A fitted model's guesses (not first-principles results).

| Formula | Functional | Density [g/cm³] |
|---|---|---|
| amorphous Mg-Si-La-O-N (cation ratio Mg:Si:La = 45:31:24, N/(N+O) = 0.38) | an ML model of a learned potential | 4.06 |
| amorphous Ta59Si41 oxynitride with 16% N | an ML model of a learned potential | 5.26 |
| amorphous Ta60Al21Sc19 oxide | an ML model of a learned potential | 5.92 |
| amorphous Al56As34La10 oxide | an ML model of a learned potential | 3.67 |
| amorphous Sb30As17Te53 | an ML model of a learned potential | 5.89 |
| amorphous Ge–Sb–Se–S (38 at.% Ge, 13 at.% Sb, 14 at.% Se and 35 at.% S) | an ML model of a learned potential | 4.09 |
| amorphous Ge–Si–S (7 at.% Ge, 12 at.% Si and 81 at.% S) | an ML model of a learned potential | 1.90 |
| amorphous Y-Si-Mg-O-N (cation ratio Y:Si:Mg = 49:32:19, N/(N+O) = 0.08) | an ML model of a learned potential | 4.11 |
| amorphous Si–As–Sb (31 at.% Si, 42 at.% As and 27 at.% Sb) | an ML model of a learned potential | 4.68 |
| amorphous As29Sb10Si9Se35Ge17 | an ML model of a learned potential | 4.44 |
| amorphous Ge6Si6Te66Se22 | an ML model of a learned potential | 5.06 |
| amorphous La37Al29Sc28Sb6 oxide | an ML model of a learned potential | 4.73 |
| amorphous Ga–Ge–Si–Se (6 at.% Ga, 36 at.% Ge, 20 at.% Si and 38 at.% Se) | an ML model of a learned potential | 4.25 |
| amorphous Ga–Si–Se (26 at.% Ga, 9 at.% Si and 65 at.% Se) | an ML model of a learned potential | 4.11 |
| amorphous SiSrMgOx (Si:Sr:Mg = 88:8:4) | an ML model of a learned potential | 2.40 |
| amorphous Si56Al44 oxide | an ML model of a learned potential | 2.42 |